These calculated values have been blurred a little, so none is exact

When interstitial H beside N substituting for O in theta-Al2O3 is calculated with approximate HSE06, the transition level above valence band (0/-2) is 5.75 eV. When the F_O-V_Hf complex in ferroelectric orthorhombic HfO2 is calculated with approximate HSE06 (remark: F_O–v_Hf(+1) can rearrange into a lower defect; the host may rearrange around F_O–v_Hf(+1); the host may rearrange around F_O–v_Hf(0); F_O–v_Hf can rearrange into a lower defect), the +1/0 charge-state transition energy above the VBM is 1.1 eV. We ran approximate HSE06 on a N_O substitution paired with yttrium at a zirconium site in Hf0.5Zr0.5O2 in hafnia's polar orthorhombic form, with Hf and Zr in alternate (001) planes and found that its ε(0/-2) above the valence band maximum is 2.38 eV.